Estimates, from a fitted model

# ML-estimated fundamental gap [electronvolts]; ML-estimated energy of formation [eV/atom]
sodium aluminum arsenide Na3AlAs2 = 1.36 -0.63
RbMoO2F3 = 3.98 -2.54
Si12H2O25 = 8.28 -2.96
beryllium copper oxide Be0.85Cu0.15O = 3.64 -2.75
silver copper iodide Ag0.9Cu0.1I = 2.69 -0.32
Hf2N2O = 2.90 -2.47
CdH3N0.99Li0.01O5 = 4.43 -0.79
CsPbBr2.74Cl0.26 = 2.38 -1.43
cobalt manganese osmium oxide CoMn2OsO6 = 0.99 -1.58
cobalt iron oxide Co0.91Fe0.09O = 2.81 -1.31
cadmium aluminum telluride Cd5Al2Te8 = 1.97 -0.54
InAs0.08P0.92 = 1.27 -0.35
manganese ruthenium oxide Mn2Ru3O8 = 0.87 -1.46
CrSeBr (Pmmn, orthorhombic) = 1.34 -0.87
CuGeS2 = 1.86 -0.41
Hf0.78Y0.22O1.925 = 5.49 -3.87